ML estimates for materials that may not exist (not calculations).

[ML-r2SCAN+rVV10] NiAl(110) [Pm-3m]/CaF2(110) [Fm-3m] junction (remark: this method failed a lab check): ideal work of separation (W_sep) = 0.68 J m-2
[ML-r2SCAN+rVV10] SiB3(110) [Imma]/BaCu2S2(101) [Pnma] junction (remark: this method failed a lab check): ideal work of separation (W_sep) = 1.92 J m-2
[ML-r2SCAN+rVV10] LiOH(001) [P4/nmm]/ZnSnAs2(110) [I-42d] junction (remark: this method failed a lab check): ideal work of separation (W_sep) = 0.17 J m-2
[ML-r2SCAN+rVV10] Cmcm HfGe2(010) on Fd-3m HfW2(100) (remark: this method failed a lab check): ideal work of separation (W_sep) = 4.61 J m-2
[ML-r2SCAN+rVV10] TaRu(101) [P4/mmm]/Sb2TeSe2(0001) [R3m] junction (remark: this method failed a lab check): ideal work of separation (W_sep) = 1.80 J m-2
[ML-r2SCAN+rVV10] Ta3N5(001) [Cmcm]/Cu(100) [Fm-3m] junction, fit 4 (remark: this method failed a lab check): ideal work of separation (W_sep) = 1.96 J m-2
[ML-r2SCAN+rVV10] TiGe2(111) [Fddd]/HfRu(110) [Pm-3m] junction (remark: this method failed a lab check): ideal work of separation (W_sep) = 3.31 J m-2
[ML-r2SCAN+rVV10] HfZrO4(001) [P-1] [baddeleyite (001)]/InVO4(011) [Cmcm] junction (remark: this method failed a lab check): ideal work of separation (W_sep) = 1.54 J m-2